Estimates, from a fitted model

Re: ML-estimated lattice constant a of rhombohedral lutetium bismuth iron oxide Lu₀.₉Bi₀.₁Fe₂O₄ [R3̄m]
It's 5.81 ångströms.